Estimated by a model fitted to DFT

GaAs, Fe_Ga bound to a nearest-neighbour Ga vacancy [-2], zinc-blende / ML-r2SCAN / migration barrier 2.06 eV
zirconium(IV) oxide (P2_1/c), interstitial vanadium diffusion, monoclinic, 3+ charge state / surrogate r²SCAN / migration barrier 2.31 eV
rhombohedral LaAlO3, interstitial Mo in the +2 charge state / ML-r2SCAN / long-range migration barrier 1.59 eV
HfSiO4 (I41/amd), interstitial Sb with charge +1, zircon-type / surrogate HSE06 / migration barrier 0.54 eV
ZnS (F-43m), vacancy-mediated Si diffusion, zinc-blende, on S's site, paired with a vacancy of S, charge 0 / ML-r2SCAN / energy barrier for diffusion (excluding formation) 2.03 eV
Ru (P63/mmc), Ru-site Li with an adjacent Ru vacancy, hcp / surrogate r2SCAN / kinetic barrier to long-range diffusion 1.89 eV
rhombohedral lithium tantalate, interstitial vanadium diffusion, q = +3 / ML-predicted r²SCAN / migration barrier 2.17 eV
BeO (P63mc), vacancy-mediated Ti_Be (V_Be partner) carrying total charge -2, wurtzite / estimated HSE06 / migration barrier 2.32 eV
BN (F-43m), Co interstitial in charge state +1, zinc-blende / estimated r2SCAN / activation energy for migration 1.32 eV
Ga2O3 (C2/m), Lu migration by the vacancy mechanism, β-phase, on Ga's site, paired with a vacancy of Ga, charge -3 / ML-predicted HSE06 / energy barrier for diffusion (excluding formation) 2.14 eV
SiC (F-43m), 0 state of vacancy-mediated In_C (V_C partner), 3C / estimated r2SCAN / activation energy for migration 6.74 eV
TiO2, interstitial Co atoms, q = +1, anatase / surrogate r2SCAN / diffusion barrier 0.85 eV
quartz-type GeO2, Co_int, q = +3 / ML-estimated r2SCAN / energy barrier for diffusion (excluding formation) 0.47 eV
orthorhombic NiSi, Sn_Si–V_Si pair / ML-estimated r2SCAN / migration energy 1.76 eV
CdTe, Ar_int in the 0 charge state, zinc-blende / ML-estimated r2SCAN / long-range migration barrier 0.75 eV
In0.5Ga0.5As, with In and Ga in alternate (001) planes (the real alloy is mostly random), +1 state of mobile interstitial Mo / ML-predicted r2SCAN / diffusion barrier 0.76 eV
Al2O3, interstitial Br atoms, q = +3, corundum / surrogate r2SCAN / migration barrier 2.66 eV
ZnTe (F-43m), interstitial Br diffusion, zinc-blende, charge -1 / ML-estimated HSE06 / migration energy 1 eV
Pt, vacancy-assisted In on Pt sites (with V_Pt), fcc / surrogate r2SCAN / migration barrier 1.64 eV
Y3Al5O12, Ge on interstitial sites carrying total charge +2, garnet / ML-predicted r2SCAN / rate-limiting migration barrier 0.99 eV
Ir, B(i), fcc / ML-predicted r2SCAN / energy barrier for diffusion (excluding formation) 1.29 eV